{"compound": "MgGa2O4(001)/Pb(001) interface", "method": "ML-r2SCAN+rVV10", "remark": "this method failed a lab check", "work of adhesion (capped at twice the metal surface energy) [J/m^2]": 0.393}
{"compound": "BeAl2O4(101)/Zn(0001) interface", "method": "ML-r2SCAN+rVV10", "remark": "this method failed a lab check", "work of adhesion (capped at twice the metal surface energy) [J/m^2]": 0.76}
{"compound": "TiAl-terminated Ti3AlN(001)/TiN(001) interface", "method": "ML-r2SCAN+rVV10", "remark": "this method failed a lab check", "work of adhesion (capped at twice the metal surface energy) [J/m^2]": 2.07}
{"compound": "polar orthorhombic hafnia-structured HfO2(110)/CuAu(101) interface", "method": "ML-r2SCAN+rVV10", "remark": "this method failed a lab check", "work of adhesion (capped at twice the metal surface energy) [J/m^2]": 1.24}